Machine-learning estimates for possibly hypothetical materials (not first-principles results)

1. ZnAuMg7 (P3): ML-HSE06 predicted energy gap 0.0 eV
2. Tl2CdGeTe4 (I-42m): ML-DD-r2SCANH with spin-orbit coupling predicted energy gap 0.7 eV
3. UGa3 (No. 63): ML-HSE06 predicted energy gap 0.0 eV
4. FrCs3Be2O4 (No. 14): ML-HSE06 predicted energy gap 4.1 eV
5. YCuTe2 (No. 113): ML-HSE06 predicted energy gap 1.3 eV
6. TmBiSe3 (No. 11): ML-HSE06 (remark: 4f levels left out) predicted energy gap 1.9 eV
7. Fr2ThNpVI12 (No. 12): ML-HSE06 predicted energy gap 2.3 eV
8. ZnOsSn2O6 (C2/c): ML-HSE06 predicted energy gap 0.7 eV
9. LiSnP (No. 186): ML-HSE06 predicted energy gap 0.8 eV
10. Sr5GeN5 (No. 194): ML-HSE06 predicted energy gap 0.0 eV
11. C17H18O5 (C2): ML-DD-RSH-CAM with spin-orbit coupling predicted energy gap 6.3 eV
12. ScMn4Ni5As3 (No. 139): ML-HSE06 predicted energy gap 0.0 eV
13. C16H12MnAs2O4 (No. 2): ML-HSE06 predicted energy gap 3.4 eV
14. InSc4O6(OH)3 (No. 2): ML-HSE06 predicted energy gap 5.7 eV
15. Mo3PtCuN (P213): ML-HSE06 predicted energy gap 0.0 eV
16. TaOBr3 (No. 12): ML-HSE06 predicted energy gap 3.2 eV